Output of a DFT surrogate for possibly hypothetical materials.

At the ML-r²SCAN+rVV10 level, ZnGeAs2(100) deposited on Bi2TeO6(010) (remark: this method failed a lab check) shows a work of separation of 1.48 J/m².
At the ML-r²SCAN level, InCu12 [I4/mmm, No. 139] shows a resistivity at 300 K of 5.0 μΩ cm.
At the ML-RPBE level, a SrNbO3(11-20) slab [R-3c, No. 167] shows an adsorption energy of O by RPBE of -1.77 eV.
According to ML-r²SCAN, RbTl2Cl7 [Cmmm] has a hole mass of 2.14 m_e.
According to ML-r²SCAN+rVV10, LuMg(100) deposited on BaSnO3(110), coincidence cell 2 (remark: this method failed a lab check) has a work of separation of 4.39 J/m².
According to ML-r²SCAN with hybrid band edges, amorphous Ti0.7Ge0.3O2 on GaN (remark: a learned potential made the glass; this method failed a lab check) has an electron barrier of 1.05 eV.
According to ML-r²SCAN+rVV10, La8SnSb5 [I-4, No. 82] has a formation energy of -1.28 eV per atom.
At the ML-GGA-PBEsol level, a molybdenum(310) slab [P42/mnm, No. 136] shows a surface energy of 3.37 J/m².
According to ML-r²SCAN+rVV10, amorphous (Al2O3)0.913(Nb2O5)0.029(HfO2)0.058 (remark: a learned potential made the glass) has a density of 3.55 g/cm³.
According to ML-r²SCAN, a BaSrGa(120) slab [C2/m, No. 12] has a work function of 2.42 eV.
At the ML-r²SCAN+rVV10 with HSE06 band edges level, the Cu(110)/GeAsSe(001) interface (remark: this method failed a lab check) shows an electron barrier of 0.93 eV.
According to ML-r²SCAN, amorphous SiO2/HfO2 with a dipole layer of Zr oxide (10.9×10¹⁴ cations/cm²) (remark: a learned potential made the glass; this method failed a lab check; the HfO2 is largely crystalline) has a threshold shift of -0.091 V.